# A fitted model's guesses for known or invented materials (not calculations)

ML-r2SCAN run on tetragonal Zr-Sn-Rh compound Zr3SnRh4 [P4/mmm] finished: solar absorptivity of the opaque material = 46.8 %